# Predictions of a model fitted to DFT for materials that may not exist (not first-principles results)

When trigonal KCaBiCl6 (P-31c) is calculated with ML-HSE06 hybrid DFT, the predicted bandgap is 5.27 eV.
When monoclinic Mn2Hf3O8 (C2/m) is calculated with ML-DD-r2SCANH with spin-orbit coupling, the predicted bandgap is 5.18 eV.